Output of a DFT surrogate for real and hypothetical materials.

* Al3Ir7Sn4 (space group #12): ML-DFT (r2SCAN) B 186 GPa
* YRh2Ga (space group #194): ML-DFT (r2SCAN) B 140 GPa
* ordered Ba2.5Sr2.5DyBi4 (space group #187): ML-r2SCAN+rVV10 B 30 GPa
* La18Yb12Sn5Rh10 (space group #63): ML-DFT (r2SCAN) B 49 GPa
* WCrNb (space group #74): ML-DFT (r2SCAN) B 253 GPa
* Ta2RhAl3 (space group #194): ML-DFT (r2SCAN) B 190 GPa
* AsS14Fe (space group #123): ML-DFT (r2SCAN) B 15 GPa
* V2NiTe6 (space group #12): ML-r2SCAN+rVV10 B 28 GPa
* Pt15CdSi8 (space group #119): ML-DFT (r2SCAN) B 207 GPa
* Ni(IO3)2 (space group P21): ML-DFT (r2SCAN) B 37 GPa
* Mg3Tl6FeSi54 (space group #162): ML-DFT (r2SCAN) B 76 GPa
* SrPtS2 (space group #63): ML-DFT (r2SCAN) B 45 GPa
* LiZr2TaC2O2 (space group R-3m): ML-DFT (r2SCAN) B 156 GPa
* Er2Al3Si2 (space group #146): ML-DFT (r2SCAN) B 90 GPa
* Y3In9Si2N16 (space group P2/c): ML-DFT (r2SCAN) B 154 GPa
* Y4ErSc4Al5 (space group #166): ML-DFT (r2SCAN) B 63 GPa
* HgTaO3 (space group #118): ML-DFT (r2SCAN) B 135 GPa
* Ba2Ag3PdBi4 (space group #115): ML-r2SCAN+rVV10 B 57 GPa
* KRbCeP2O8 (space group #63): ML-DFT (r2SCAN) B 50 GPa
* BiSb2 (space group #164): ML-DFT (r2SCAN) B 34 GPa
* WCrSi4 (space group #123): ML-DFT (r2SCAN) B 224 GPa
* Hg3CdZr4O12 (space group Im-3): ML-DFT (r2SCAN) B 181 GPa
* Sc2TiRu3 (space group #191): ML-DFT (r2SCAN) B 163 GPa
* CaPtNpO6 (space group #2): ML-DFT (r2SCAN) B 95 GPa